Surrogate-model predictions

{"compound": "Cmcm Y3Ge4(001) on P63/mmc NbSe2(0001)", "method": "ML-estimated r2SCAN+rVV10", "separation work [J/m^2]": 1.46}
{"compound": "gold(111) on a scandium nitride (001) (rock salt structure) substrate", "method": "ML-estimated r2SCAN+rVV10", "remark": "this method failed its lab check", "ideal work of separation (W_sep) [J/m^2]": 1.19}